About these data: all values are estimated by a machine-learned model of the named method and are neither calculated nor measured. Some random noise has been added.

For the binding energy (positive if they attract) (between neutral defects) of the vacancy–Na complex (V_Ce–Na_Ce) in fluorite CeO2, ML-HSE yields -0.7 eV.
The ML-HSE value of the binding energy (neutral defects, energy released on pairing) for a Zn–H defect pair (Znᵢ–Hᵢ) in β-silicon nitride (P6₃/m) is 1.9 eV.
At the ML-HSE level, the binding energy (positive if they attract) (between neutral defects) for the V_As–Fe_Ga pair in GaAs is 0.39 eV.
This section concerns a single Mo vacancy as a nearest neighbour of the Si-on-Mo substitution in 1L-MoTe2, whose pair dissociation energy (energy needed to split the neutral pair into isolated neutral defects) in ML-HSE is 0.40 eV.
At the ML-HSE level, the binding energy (cost of moving the two defects far apart, all species neutral) for 1L-MoS2 containing substitutional O on the S site and the Bi-on-S substitution as nearest neighbours is -0.16 eV.
The predicted association energy (positive if bound) for neutral defects for the Si_Se–V_Se pair in cubic zinc(II) selenide, using ML-HSE, is 2.2 eV.
Density functional theory with ML-HSE puts the binding energy (positive if they attract) (between neutral defects) for C on As's site next to Se on As's site in zinc-blende AlAs (F-43m) at 1.9 eV.
The ML-HSE prediction for the binding energy (neutral defects, energy cost of separating the pair) of the Ru_i–Ti_i complex in bixbyite In2O3 is 1.1 eV.
As for a pair of adjacent defects in 1L-WSe2 comprising the S-on-Se substitution and the H_Se substitutional defect, the defect-pair binding energy (all species neutral, positive for attraction) with ML-HSE comes out at 0.48 eV.
Density functional theory with ML-HSE puts the binding energy (energy released when two neutral defects form a neutral pair) for a single Au adatom as a nearest neighbour of In occupying one W site in 1L-WS2 at 0.75 eV.
Method: ML-HSE; property: association energy for neutral defects (positive = bound); structure: N incorporated on the As sublattice complexed with La incorporated on the Ga sublattice in zinc blende GaAs; value: 1.5 eV.
Turning to the F(As)–Crᵢ center in zinc-blende BAs, the ML-HSE binding energy (positive if they attract) (between neutral defects) amounts to about 1.98 eV.
According to ML-HSE, the pairing energy (neutral pair from neutral constituents, isolated defects minus complex) for the (V(Cu)–Ru(Cu)) defect complex in cuprite red copper oxide equals 1.9 eV.
Applied to the chromium–carbon complex (Cr<sub>Zr</sub>–C<sub>i</sub>) in ordered Hf<sub>0.5</sub>Zr<sub>0.5</sub>O<sub>2</sub> (Pc, no. 7, long-range-ordered alloy), ML-HSE gives the complex binding energy (neutral defects, energy released on pairing) as 3.0 eV.
This section concerns a defect pair of Zr at the W position and Be at the W position in tungstenite (tungsten disulfide) (P6_3/mmc), whose binding energy (positive if they attract) (between neutral defects) in ML-HSE is about 0.5 eV.
With exchange and correlation described by ML-HSE, the E_b (energy cost of separating the pair) for neutral defects for the (Cl_P–Ru_i) defect complex in InP is 0.82 eV.
The binding energy (positive if they attract) (between neutral defects) for a Fe–Nb defect pair (Fe<sub>i</sub>–Nb<sub>i</sub>) in GaSb-I, according to ML-HSE, is 1.9 eV.
The short answer is that the ML-HSE binding energy (positive if they attract) (between neutral defects) for the nickel–nickel complex (Ni_Ga–Ni_i) in gallium mononitride is 2.8 eV.
